β-(AlₓGa₁₋ₓ)₂O₃ (x = 0.375)/β-AlGaO₃ interface, coherently strained to (010)-oriented β-Al₀.₂₅Ga₁.₇₅O₃ / an ML model of a dielectric-dependent hybrid + spin-orbit coupling (remark: this method failed a lab check) / electron barrier from the first layer into the second 0.31 eV
β-AlₓIn₁₋ₓGaO₃ (x = 0.75)/β-AlGaO₃ interface, coherently strained to (2̄01)-oriented β-Al₀.₇₅Ga₁.₂₅O₃ / an ML model of a dielectric-dependent hybrid + spin-orbit coupling (remark: this method failed a lab check) / electron barrier from the first layer into the second 0.37 eV
β-(AlₓGa₁₋ₓ)₂O₃ (x = 0.375)/β-(AlₓGa₁₋ₓ)₂O₃ (x = 0.75) interface, coherently strained to (010)-oriented β-Al₀.₅In₀.₂₅Ga₁.₂₅O₃ / an ML model of a dielectric-dependent hybrid + spin-orbit coupling (remark: this method failed a lab check) / electron barrier from the first layer into the second 0.68 eV
lead titanate/NaTaₓSb₁₋ₓO₃ (x = 0.25) interface, coherently strained to (001)-oriented Ca₀.₅Pb₀.₅Zr₀.₅Ge₀.₅O₃ / an ML model of a dielectric-dependent hybrid + spin-orbit coupling (remark: this method failed a lab check) / electron barrier from the first layer into the second -0.23 eV
LaScO3/BiIn0.25Lu0.75O3 on LaLuO3(001) / an ML model of a dielectric-dependent hybrid + spin-orbit coupling (remark: this method failed a lab check) / electron barrier from the first layer into the second -1.64 eV
KTaₓNb₁₋ₓO₃ (x = 0.75)/potassium niobate interface, coherently strained to (001)-oriented SrHfO₃ / an ML model of a dielectric-dependent hybrid + spin-orbit coupling (remark: this method failed a lab check) / electron barrier from the first layer into the second -0.42 eV
β-(AlₓGa₁₋ₓ)₂O₃ (x = 0.375)/β-Al₀.₂₅In₀.₂₅Ga₁.₅O₃ interface, coherently strained to (2̄01)-oriented β-Al₀.₇₅In₀.₅Ga₀.₇₅O₃ / an ML model of a dielectric-dependent hybrid + spin-orbit coupling (remark: this method failed a lab check) / electron barrier from the first layer into the second -0.39 eV
potassium niobate/lead metastannate interface, coherently strained to (001)-oriented PbTiO₃ / an ML model of a dielectric-dependent hybrid + spin-orbit coupling (remark: this method failed a lab check) / electron barrier from the first layer into the second 0.74 eV
silver tantalate/lead titanate interface, coherently strained to (001)-oriented GdScO₃ / an ML model of a dielectric-dependent hybrid + spin-orbit coupling (remark: this method failed a lab check) / electron barrier from the first layer into the second -0.36 eV
BaₓSr₁₋ₓTiO₃ (x = 0.5)/lead metastannate interface, coherently strained to (001)-oriented KTaO₃ / an ML model of a dielectric-dependent hybrid + spin-orbit coupling (remark: this method failed a lab check) / electron barrier from the first layer into the second 0.16 eV
barium stannate/KₓNa₁₋ₓSbO₃ (x = 0.5) interface, coherently strained to (001)-oriented SrTiO₃ / an ML model of a dielectric-dependent hybrid + spin-orbit coupling (remark: this method failed a lab check) / electron barrier from the first layer into the second -1.56 eV
β-AlGaO₃/β-AlₓIn₁₋ₓGaO₃ (x = 0.5) interface, coherently strained to (010)-oriented β-Al₀.₂₅In₀.₂₅Ga₁.₅O₃ / an ML model of a dielectric-dependent hybrid + spin-orbit coupling (remark: this method failed a lab check) / electron barrier from the first layer into the second -1.11 eV
lead titanate/SrₓPb₁₋ₓTiO₃ (x = 0.5) interface, coherently strained to (001)-oriented LaScO₃ / an ML model of a dielectric-dependent hybrid + spin-orbit coupling (remark: this method failed a lab check) / electron barrier from the first layer into the second 0.12 eV
β-(AlₓGa₁₋ₓ)₂O₃ (x = 0.375)/β-(AlₓIn₁₋ₓ)₂O₃ (x = 0.75) interface, coherently strained to (2̄01)-oriented β-Al₁.₅In₀.₅O₃ / an ML model of a dielectric-dependent hybrid + spin-orbit coupling (remark: this method failed a lab check) / electron barrier from the first layer into the second 0.45 eV
Sr0.5Pb0.5ZrO3/NaTa0.5Sb0.5O3 on GdScO3(001) / an ML model of a dielectric-dependent hybrid + spin-orbit coupling (remark: this method failed a lab check) / electron barrier from the first layer into the second -0.55 eV
BiLuO3/BaZr0.5Ge0.5O3 on La0.5Bi0.5In0.5Y0.5O3(001) / an ML model of a dielectric-dependent hybrid + spin-orbit coupling (remark: this method failed a lab check) / electron barrier from the first layer into the second 1.00 eV
lanthanum lutetium oxide/SrₓPb₁₋ₓSnO₃ (x = 0.5) interface, coherently strained to (001)-oriented KTaO₃ / an ML model of a dielectric-dependent hybrid + spin-orbit coupling (remark: this method failed a lab check) / electron barrier from the first layer into the second -3.28 eV
Ba0.5Sr0.5Zr0.75Ti0.25O3/SrSnO3 on PbZr0.5Hf0.5O3(001) / an ML model of a dielectric-dependent hybrid + spin-orbit coupling (remark: this method failed a lab check) / electron barrier from the first layer into the second -0.86 eV
β-Al0.5Ga1.5O3/β-Al0.5In0.5GaO3 on β-Al0.25Ga1.75O3(010) / an ML model of a dielectric-dependent hybrid + spin-orbit coupling (remark: this method failed a lab check) / electron barrier from the first layer into the second -0.63 eV
BaₓPb₁₋ₓZrO₃ (x = 0.5)/Ba₀.₅Sr₀.₅Zr₀.₇₅Sn₀.₂₅O₃ interface, coherently strained to (001)-oriented LaYO₃ / an ML model of a dielectric-dependent hybrid + spin-orbit coupling (remark: this method failed a lab check) / electron barrier from the first layer into the second 0.67 eV
KTaₓSb₁₋ₓO₃ (x = 0.75)/LaScₓLu₁₋ₓO₃ (x = 0.75) interface, coherently strained to (001)-oriented PbHf₀.₅Ti₀.₅O₃ / an ML model of a dielectric-dependent hybrid + spin-orbit coupling (remark: this method failed a lab check) / electron barrier from the first layer into the second 2.64 eV
potassium niobate/NaTaₓNb₁₋ₓO₃ (x = 0.25) interface, coherently strained to (001)-oriented LSAT / an ML model of a dielectric-dependent hybrid + spin-orbit coupling (remark: this method failed a lab check) / electron barrier from the first layer into the second 0.51 eV
β-Al0.75In0.5Ga0.75O3/β-Al1.25Ga0.75O3 on β-Al0.75Ga1.25O3(−201) / an ML model of a dielectric-dependent hybrid + spin-orbit coupling (remark: this method failed a lab check) / electron barrier from the first layer into the second 0.97 eV
β-AlₓIn₁₋ₓGaO₃ (x = 0.75)/β-(AlₓGa₁₋ₓ)₂O₃ (x = 0.625) interface, coherently strained to (001)-oriented β-Al₀.₅Ga₁.₅O₃ / an ML model of a dielectric-dependent hybrid + spin-orbit coupling (remark: this method failed a lab check) / electron barrier from the first layer into the second 0.71 eV